Estimates, from a fitted model

Columns: ML-estimated Debye characteristic temperature [K]; ML-estimated melting temperature T_m [K]
Ba₀.₄₂Ni₄Sb₈.₇₈Sn₃.₂₂, 259 1046
strontium gallium silicide Sr₈Ga₂₀.₃₆Si₂₅.₆₄, 362 1025
Pt1 Si1 Sm1, 258 2000
YPt₂Pb intermetallic, 202 1723
B3 Li6 Te11, 156 724
F2 S1 Sb2 Sr2 Ti2, 249 1575
potassium iron oxide K₄FeO₃, 273 1124
lanthanum rhodium arsenide LaRh₄As₁₂ (Im3̄, #204), 346 1454
Al1 Li1 Nb1 O6 Yb1, 548 1990
Si2Ru (Pmmn), 605 1781
iron manganese rhodium boride Fe₀.₀₅₃₂Mn₂.₆₀₆₈Rh₅B₂, 358 1661
Nb5Br2Ga, 298 1702
Fe₀.₉₈Ni₀.₀₂ intermetallic, 459 1715
Ba2Fe2Ni(SeO)2 (I4/mmm), 237 1586
AgCaCu₄ intermetallic, 300 1168
Li0.88Nb3N3.4O0.6 (P63/mcm), 467 2210
LiReN3, 377 1141
LaGaRh intermetallic, 206 1434
CuP2Ru, 374 1283
Pd₀.₁₅Os₀.₁₅V₀.₅₉₅Ta₀.₁₀₅ intermetallic, 391 1924
V2Ni0.85Se3.96S0.04 (C2/m), 275 1308
Ti₃K₄Li₁₄ intermetallic, 215 494
calcium cobalt cadmium antimonide CaCo₂Cd₉Sb₈, 198 951
Hf2 Pd4 Sb4 Zr1, 264 1517
As2 Os2 Ti1, 312 1770
CeScAl₃ intermetallic, 364 1596
strontium copper nitride SrCu₂N₂, 357 1310
Cs2NaHgF5, 180 838
Fe₄GdMg intermetallic, 341 1446
Ge₀.₉₈Pb₀.₀₂, 341 933
lanthanum europium nickel oxide LaEuNiO₄, 383 1984
sodium nickel phosphate (NaNiPO₄), 557 1481